About these data: all values are estimated by a machine-learned model of the named method and are neither calculated nor measured. Some random noise has been added.

The value we adopt for the estimated HSE06 interstitial detachment energy (cost of moving the added interstitial far from the cluster, all species neutral) of diamond-cubic Ge containing F at an interstitial site attached to a cluster of three N substituted next to a vacancy is 2.2 eV.
Next is the Al3Sc(111)/anti-CdI2-type Ta2C(01-11) boundary decorated with 2.3e14 atoms/cm² of Al (remark: this method has passed no lab check, and failed one on pairs that react), where estimated r²SCAN+rVV10 puts the interfacial work of separation at 2.6 J/m^2.
In the case of the Bi(0001)/Sc-ended aluminium diboride-type ScB2(0001) interface after the addition of Si at 0.86 monolayer coverage (remark: this method has passed no lab check, and failed one on pairs that react), the relaxed work of adhesion from estimated r²SCAN+rVV10 is 1.0 J/m^2.
For an interstitial S atom at the plane of contact between ZrSi2 and Si(110) (remark: an idealized interface), the bulk-to-interface transfer energy (dopant energy at the best interface site minus that in the semiconductor) at the estimated r²SCAN level of theory is -2.9 eV.
Using estimated HSE06, we find that the binding energy (neutral defects, positive = bound) for a pair made of the vanadium interstitial and a substitutional niobium impurity at the germanium site in zincblende Si$_{0.5}$Ge$_{0.5}$ (alloy in an ordered configuration) is 1.83 eV.
What does estimated r²SCAN give for the relaxed interfacial work of separation of Au(111) on delafossite-type PdCoO2(01-12) with O at a dose of 1.2e15 cm^-2 between them (remark: not checked against measurements)? 0.1 J/m^2.
Within estimated HSE06, the binding energy (positive if they attract) (between neutral defects) for the Au<sub>Si</sub>–S<sub>i</sub> complex in 3C-silicon carbide (F-43m, no. 216) comes to 3.3 eV.
Applied to Bi(0001) on monoclinic tungsten trioxide-type WO3(001) with 7.4 atoms/nm² of F trapped beneath the film (remark: this method failed a lab check: a work of adhesion's change between two substrates), estimated r²SCAN+rVV10 gives the separation energy per unit area (after relaxation, impurity kept on the side that minimizes the energy) as 0.6 J/m^2.
For reference, the estimated HSE06 complex binding energy (neutral pair from neutral constituents, energy released on pairing) for the Au(i)–Te(O) center in monoclinic Ga2O3 is about -0.17 eV.
For the defect in Ge made by adding the Zr_i defect to a monovacancy with one Se substituted in its first shell, the estimated HSE06 trap binding energy (last interstitial only, all species neutral, positive if trapped) is 2.9 eV.
In this work, the dopant segregation energy (positive if the dopant prefers the semiconductor interior to every interface site) for substitutional Be at the boundary between Si(100) and a film of Na (bcc) (remark: an idealized interface) at the estimated r²SCAN level is -1.2 eV.
